Rough figures, taken from calculations and perturbed at random

{"formula": "cubic BAs", "sg": "F-43m", "case": "Si on B's site next to Si on B's site", "xc": "approximate hybrid DFT (HSE06)", "binding energy (positive if they attract) (Si_B(+1) + Si_B(+1) + e⁻ → Si_B–Si_B(+1)) [eV]": -0.17}
{"formula": "GaN", "case": "(Sc(Ga)–Mg(Ga)) defect complex", "xc": "approximate hybrid DFT (HSE06)", "binding energy (positive if they attract) (Fermi level at the conduction band's bottom) [eV]": 0.09}
{"formula": "low quartz (SiO₂)", "case": "(C(Si)–C(Si)) defect complex", "xc": "approximate hybrid DFT (HSE06)", "remark": "the host may rearrange around C_Si–C_Si(-2); some electrons of C_Si–C_Si(-2) may be the host's own; some electrons of C_Si(-2) may be the host's own; the host may rearrange around C_Si(-2)", "binding energy (positive if they attract) (C_Si(-2) + C_Si(0) → C_Si–C_Si(-2)) [eV]": 1.67}
{"formula": "hexagonal BN", "case": "(V(B)–C(B)) defect complex", "xc": "approximate hybrid DFT (HSE06)", "remark": "v_B can rearrange into a lower defect", "binding energy (positive if they attract) (C_B(0) + v_B(-2) → C_B–v_B(-2)) [eV]": 2.68}
{"formula": "2H-MoS₂", "case": "(Se(S)–Cl(S)) defect complex", "xc": "approximate hybrid DFT (HSE06)", "remark": "Cl_S–Se_S(0) has its parts in two layers", "binding energy (positive if they attract) (Cl_S(0) + Se_S(0) → Cl_S–Se_S(0)) [eV]": -0.05}
{"formula": "InP", "case": "(V(In)–Si(In)) defect complex", "xc": "approximate hybrid DFT (HSE06)", "remark": "Si_In–v_In can rearrange into a lower defect; v_In can rearrange into a lower defect", "binding energy (positive if they attract) (Si_In(+1) + v_In(-1) → Si_In–v_In(0)) [eV]": 0.47}
{"formula": "rutile SnO₂", "sg": "P4₂/mnm, tetragonal", "case": "(V(O)–Al(Sn)) defect complex", "xc": "approximate hybrid DFT (HSE06)", "binding energy (positive if they attract) (Fermi level at mid-gap) [eV]": 1.38}
{"formula": "ZnGaInO₄", "sg": "P2/m, monoclinic", "case": "(V(Ga)–Zn(Ga)) defect complex, ordered alloy structure", "xc": "approximate hybrid DFT (HSE06)", "remark": "the host may rearrange around Zn_Ga–v_Ga(-1); the host may rearrange around v_Ga(0); v_Ga can rearrange into a lower defect", "binding energy (positive if they attract) (Zn_Ga(-1) + v_Ga(0) → Zn_Ga–v_Ga(-1)) [eV]": 0.29}
{"formula": "β-Ga₂O₃", "case": "(Mg(Ga)–F(O)) defect complex", "xc": "approximate hybrid DFT (HSE06)", "binding energy (positive if they attract) (between neutral defects) [eV]": 3.77}
{"formula": "diamond-cubic Ge", "sg": "Fd-3m", "case": "P on Ge's site next to a vacancy of Ge", "xc": "approximate hybrid DFT (HSE06)", "binding energy (positive if they attract) (Fermi level at the conduction band's bottom) [eV]": 0.89}
{"formula": "monoclinic HfO₂", "case": "(Hᵢ–S(O)) defect complex", "xc": "approximate hybrid DFT (HSE06)", "remark": "a level of S_O–H_i may be missing", "binding energy (positive if they attract) (S_O(0) + H_i(+1) → S_O–H_i(+1)) [eV]": 0.22}
{"formula": "ordered Hf₀.₅Zr₀.₅O₂", "sg": "Pc, monoclinic", "case": "(Ga(Hf)–C(O)) defect complex, ordered alloy structure", "xc": "approximate hybrid DFT (HSE06)", "binding energy (positive if they attract) (C_O(+2) + Ga_Hf(-1) → C_O–Ga_Hf(+1)) [eV]": 2.56}